Estimated by a model fitted to DFT

compound; theory; remark; interfacial work of separation [J m-2]
MnAl(001) grown on PtS(110); estimated r2SCAN+rVV10; this method failed a lab check: work of separation; 3.1
Fm-3m Al(110) on P-3m1 TiSe2(0001); estimated r2SCAN+rVV10; -; 0.9
Nb3Sn(110) grown on ZrSi2(010); estimated r2SCAN+rVV10; -; 5
NbSe2(0001) grown on 1T'-MoTe2(001); estimated r2SCAN+rVV10; -; 0.3
Re(0001)/YF3(111) interface; estimated r2SCAN+rVV10; this method failed a lab check: a work of adhesion's change between two substrates; 0.7
Fd-3m ZrW2(110) on P63/mmc Ti3AlC2(0001); estimated r2SCAN+rVV10; -; 4.3
TiSe(10-10) grown on Pt5Se4(001); estimated r2SCAN+rVV10; -; 0.8
TlI(010) grown on Ca2GeO4(010); estimated r2SCAN+rVV10; -; 0.6